Calculated results with some random noise added

β-Ga₂O₃ (C2/m, #12), Vac_Ga-mediated In_Ga diffusion, triply negative by approximate DFT-r2SCAN (remark: The r2SCAN search in the smaller supercell gave a path whose top lies 0.4 eV above this path's highest saddle in that same cell) → migration barrier (along [0 1 0]) 1.76 eV
rutile TiO₂ (P4₂/mnm, #136), interstitial Cl diffusion, singly negative by approximate DFT-r2SCAN (remark: r2SCAN's barrier changed by +0.42 eV from the smaller supercell to the larger, so it may not be converged in the cell's size; In r2SCAN another form that isn't compact lies up to 0.5 eV below the one that the barrier counts from) → migration barrier (in all three dimensions) 1.71 eV
CdTe (F-43m), Pd migration by the interstitial mechanism, zinc-blende, charge 0 by approximate DFT-r2SCAN → migration barrier (in all three dimensions) 0.41 eV
GaAs (F-43m), N migration by the interstitial mechanism, zinc-blende, charge 0, unpaired electrons: 1 by approximate DFT-r2SCAN → migration barrier (in all three dimensions) 1.28 eV
4H-SiC (P6₃mc, #186), Vac_Si-mediated Se_Si diffusion, singly positive, unpaired electrons: 1 by approximate DFT-HSE06 → migration barrier (within the (0 0 1) plane) 6.56 eV
bixbyite In₂O₃ (Ia3̄, #206), interstitial Cr diffusion, triply positive, unpaired electrons: 3 by approximate DFT-r2SCAN (remark: r2SCAN's barrier changed by -0.30 eV from the smaller supercell to the larger, so it may not be converged in the cell's size) → migration barrier (in all three dimensions) 2.21 eV
Cu2O (Pn-3m), Si migration by the interstitial mechanism, cuprite, charge 0 by approximate DFT-r2SCAN (remark: The search reached its limit of time before it had tried every likely hop, so a lower path is likelier than usual; The lowest form's or the saddle's largest moves, in the smaller cell and then in HSE06, add up to over 0.8 Å, so HSE06's value is less sure) → migration barrier (in all three dimensions) 2.64 eV
garnet Y₃Al₅O₁₂ (Ia3̄d, #230), interstitial Hf diffusion, net charge +4 by approximate DFT-r2SCAN (remark: r2SCAN's barrier changed by -0.31 eV from the smaller supercell to the larger, so it may not be converged in the cell's size; In r2SCAN a form with the displaced host atom further from the guest, or the host further rearranged, lies up to 0.2 eV below the lowest compact form) → migration barrier (in all three dimensions) 1.59 eV
diamond-cubic Si (Fd3̄m, #227), interstitial Zn diffusion, doubly positive by approximate DFT-r2SCAN → migration barrier (in all three dimensions) 0.19 eV
TiN (Fm-3m), Mn migration by the vacancy mechanism, rock-salt, on Ti's site, paired with a vacancy of Ti by approximate DFT-r2SCAN → migration barrier (in all three dimensions) 3.44 eV
bcc Nb (Im3̄m, #229), interstitial O diffusion by approximate DFT-r2SCAN → migration barrier (in all three dimensions) 1.55 eV
diamond-cubic C (Fd3̄m, #227), Vac_C-mediated B_C diffusion, doubly negative, unpaired electrons: 1 by approximate DFT-r2SCAN → migration barrier (in all three dimensions) 3.52 eV
rock-salt TiC (Fm3̄m, #225), Vac_Ti-mediated Nb_Ti diffusion by approximate DFT-r2SCAN (remark: The search reached its limit of time before it had tried every likely hop, so a lower path is likelier than usual; The C atoms round a vacancy of Ti can bond to each other in many ways, of which a search meets only some) → migration barrier (in all three dimensions) 7.13 eV
Y2O3 (Ia-3), Au migration by the interstitial mechanism, bixbyite, charge -1 by approximate DFT-r2SCAN → migration barrier (in all three dimensions) 1.58 eV
HfO2 (P21/c), H migration by the interstitial mechanism, monoclinic, charge -1 by approximate DFT-r2SCAN (remark: The r2SCAN search in the smaller supercell gave a path whose top lies 0.5 eV above this path's highest saddle in that same cell) → migration barrier (within the (1 0 0) plane) 1.63 eV
α-quartz GeO₂ (P3₁21, #152), interstitial Fe diffusion, triply positive, unpaired electrons: 5 by approximate DFT-HSE06 → migration barrier (along [0 0 1]) 0.43 eV
α-quartz SiO₂ (P3₂21, #154), interstitial K diffusion, singly positive by approximate DFT-HSE06 → migration barrier (along [0 0 1]) 0.59 eV
Cu (Fm-3m), B migration by the interstitial mechanism, fcc by approximate DFT-r2SCAN → migration barrier (in all three dimensions) 0.35 eV
bulk 2H-WSe₂ (P6₃/mmc, #194), interstitial Co diffusion, singly positive, unpaired electrons: 2 by approximate DFT-r2SCAN → migration barrier (within the (0 0 1) plane) 0.61 eV
rhombohedral YOF (R3̄m, #166), interstitial Zn diffusion, net charge 0 by approximate DFT-r2SCAN → migration barrier (within the (0 0 1) plane) 0.86 eV
hcp Co (P6₃/mmc, #194), Vac_Co-mediated Ti_Co diffusion by approximate DFT-r2SCAN → migration barrier (in all three dimensions) 1.22 eV
diamond-cubic Ge (Fd3̄m, #227), Vac_Ge-mediated C_Ge diffusion, doubly negative by approximate DFT-r2SCAN → migration barrier (in all three dimensions) 2.28 eV
θ-Al₂O₃ (C2/m, #12), interstitial Ag diffusion, singly positive by approximate DFT-HSE06 (remark: The lowest form's or the saddle's largest moves, in the smaller cell and then in HSE06, add up to over 0.8 Å, so HSE06's value is less sure) → migration barrier (along [0 1 0]) 0.45 eV
fluorite-type CaF₂ (Fm3̄m, #225), interstitial Au diffusion, singly negative by approximate DFT-r2SCAN (remark: In r2SCAN a form with the displaced host atom further from the guest, or the host further rearranged, lies up to 0.6 eV below the lowest compact form; The lowest form's or the saddle's largest moves, in the smaller cell and then in HSE06, add up to over 0.8 Å, so HSE06's value is less sure) → migration barrier (within the (1 1 1) plane) 0.06 eV
WC-type TaN (P6̄m2, #187), Vac_N-mediated C_N diffusion by approximate DFT-r2SCAN → migration barrier (within the (0 0 1) plane) 4.84 eV
W (Im-3m), Ge migration by the vacancy mechanism, bcc, on W's site, paired with a vacancy of W by approximate DFT-r2SCAN → migration barrier (in all three dimensions) 2.51 eV
zinc-blende AlAs (F4̄3m, #216), interstitial Mn diffusion, doubly positive, unpaired electrons: 5 by approximate DFT-r2SCAN → migration barrier (in all three dimensions) 0.85 eV
bixbyite Sc₂O₃ (Ia3̄, #206), interstitial Cr diffusion, triply positive, unpaired electrons: 3 by approximate DFT-HSE06 (remark: r2SCAN's barrier changed by -0.40 eV from the smaller supercell to the larger, so it may not be converged in the cell's size) → migration barrier (in all three dimensions) 1.9 eV
ZrSiO4 (I41/amd), Hf migration by the interstitial mechanism, zircon-type, charge +2 by approximate DFT-r2SCAN (remark: In r2SCAN a form with the displaced host atom further from the guest, or the host further rearranged, lies up to 0.1 eV below the lowest compact form) → migration barrier (along [0 0 1]) 0.67 eV